ML estimates for possibly hypothetical materials (not simulated directly)

Crystal	Space group	Case	Theory	Remark	Result
MnFe2O5	Pnnm	-	ML-r2SCAN+U	without LO-TO splitting	top zone-centre optical mode 735 cm-1
Tm2Ge2O7	P41212	migration of the Tm vacancy, ion charge: 3, path: the easiest	ML-HSE06 on a learned potential's paths	-	migration barrier 2.44 eV
1L SnSe2 in contact with Rh(111)	-	-	ML-r2SCAN+rVV10 with HSE06 band edges	this method failed a lab check	φBn 0.12 eV
C(111) [Fd-3m] covered by KAuO2(011) [Pmmm]	-	-	ML-r2SCAN+rVV10	this method failed a lab check	work of separation 2.67 J/m²